Rough figures, taken from calculations and perturbed at random

formula  symmetry  case  functional  remark  result
monoclinic HfO2  -  Sc on Hf's site next to Si on Hf's site  approximate HSE06  the host may rearrange around Sc_Hf–Si_Hf(+1)  transition level above valence band (+2/+1) 0.29 eV
wurtzite GaN  P63mc  C atom occupying a N site next to C at a N site  approximate HSE06  C_N–C_N(+4) may not be converged; the host may rearrange around C_N–C_N(+4)  energy of the +4/+2 transition above the valence band top 0.73 eV